Ga8SiNi7Ir8Rh2 (space group P-4) was studied in ML-DFT (r2SCAN), where its bulk modulus B0 equals 239 GPa.
Within ML-DFT (r2SCAN), NdAlOS2 (space group C2/m) is found to have a bulk modulus B0 of 108 GPa.
Within ML-DFT (r2SCAN), Sc2SiS (space group P63/mmc) is found to have a bulk modulus B0 of 90 GPa.
Within ML-r²SCAN+rVV10, Sr3Pm3Tl2ON (space group P4mm) is found to have a bulk modulus B0 of 60 GPa.
Within ML-DFT (r2SCAN), Ba3Sn2 (space group P4_32_12) is found to have a bulk modulus B0 of 26.2 GPa.
Pt6Ga2C (space group I4/mmm) was studied in ML-DFT (r2SCAN), where its bulk modulus B0 equals 228 GPa.
Within ML-DFT (r2SCAN), Li2ScAl3Ge2O11 (space group P6_3) is found to have a bulk modulus B0 of 115 GPa.
Within ML-DFT (r2SCAN), K5GeSb3 (space group Pnma) is found to have a bulk modulus B0 of 14.8 GPa.
Within ML-DFT-PBEsol, LaZrFe8Si2P2 (space group R3) is found to have a bulk modulus B0 of 182 GPa.
Os8Mn3N2 (space group Im-3) was studied in ML-r²SCAN+rVV10, where its bulk modulus B0 equals 306 GPa.
Mg3Ga2S6 (space group R3) was studied in ML-r²SCAN+rVV10, where its bulk modulus B0 equals 43.8 GPa.
Within ML-DFT (r2SCAN), NaPt4Al2 (space group P4_2/mnm) is found to have a bulk modulus B0 of 156 GPa.